# Predictions of a model fitted to DFT for materials that may not exist (not first-principles results)

Compound	Symmetry	Case	Theory	Remark	Result
cubic Zr₃MoC₄	Pm3̄m	-	ML-DFT (r2SCAN)	-	shear modulus 183 GPa
tetragonal GaAsO₄	I4₁/amd	-	ML-DFT (r2SCAN)	-	static dielectric constant 12.9
a-LaAlOx (La:Al = 93:7)	-	-	ML-DFT (r2SCAN)	a learned potential made the glass	formation energy -3.32 eV/atom
orthorhombic K₄ICl₃	Cmmm	-	ML-r2SCAN+rVV10	-	formation energy -2.12 eV/atom
rhombohedral GaAlAs₂	R3m	Cr_{Al}	ML-DD-RSH-CAM	further charges may be stable	transition level above valence band (+1/0) 0.10 eV
Sc2V2W5O23	C2/m	(111) surface	ML-DFT (r2SCAN)	-	ionization potential 8.33 eV
a-C₀.₆₃La₀.₂₇H₀.₁ (density 2.506 g/cm³)	-	-	ML-r2SCAN+rVV10	a learned potential made the glass	Young's modulus 128 GPa
(021)-oriented orthorhombic Pt₃Ga₂Sn surface	Pnma	-	ML-DFT (r2SCAN)	-	work function 4.56 eV
amorphous Hf0.7In0.3O1.85 on GaN	-	-	ML-r2SCAN with hybrid band edges	a learned potential made the glass; this method failed a lab check	electron barrier 0.48 eV
Sc3In on Ge(110)	-	-	ML-r2SCAN with HSE06 band edges	this method failed a lab check	electron barrier 0.47 eV
VCr2Ir3	Cmmm	-	ML-DFT (r2SCAN)	-	estimated band gap 0.00 eV
(170)-oriented orthorhombic NdZn₄ surface	Cmcm	-	ML-RPBE	-	adsorption energy of CH3 by RPBE 0.71 eV
(100)-oriented orthorhombic ZrGeTe surface	Pnma	-	ML-DFT (r2SCAN)	-	work function 4.82 eV
a-S₀.₅₈Te₀.₁₇Si₀.₁₃As₀.₁₂	-	-	ML-hybrid DFT (HSE06)	a learned potential made the glass	estimated gap without tail states 2.29 eV
monoclinic La₃AgSn₃Se₇S₆	P2₁	neutral V_{La}, under lanthanum-rich conditions	ML-DFT (r2SCAN)	-	formation energy 8.30 eV
Pd/O-terminated diamond(100)	-	-	ML-r2SCAN with HSE06 band edges	this method failed a lab check	electron barrier 2.41 eV
triclinic Sn₄SeS₃	P1̄	neutral V_{Se}, under selenium-rich conditions	ML-r2SCAN+rVV10	-	formation energy 2.46 eV
D019 Ti₃Al(101̄0)/rhombohedral NaTmS₂(0001) stack	-	-	ML-r2SCAN+rVV10 with HSE06 band edges	this method failed a lab check; 4f levels left out	electron barrier 0.63 eV
hexagonal YCu₂Sn	P6₃/mmc	Sn interstitial migration, path: the easiest	ML-r2SCAN on a learned potential's paths	-	migration barrier 0.49 eV
orthorhombic Ta₂MoTc₂	Cmmm	-	ML-DFT (r2SCAN)	-	formation energy -0.37 eV/atom
a-Zr₀.₅₈Mg₀.₂₂B₀.₁₂Ta₀.₀₈O₁.₇₆	-	-	ML-r2SCAN with HSE06's shift	a learned potential made the glass; this method failed a lab check	estimated Tauc gap 5.15 eV
Ca6Al3Si8N18	P1	-	ML-DFT (r2SCAN)	-	hole mass 3.9 m_e
BaSnO₃–BaSn₀.₂₅Zr₀.₇₅O₃ heterointerface (substrate: PbHfO₃(001))	-	-	an ML model of a dielectric-dependent hybrid + SOC	this method failed a lab check	electron barrier from the first layer into the second 2.79 eV
Au solute in Al at 500 K	-	-	ML-DFT (r2SCAN)	-	free energy of segregation to grain boundaries -0.45 eV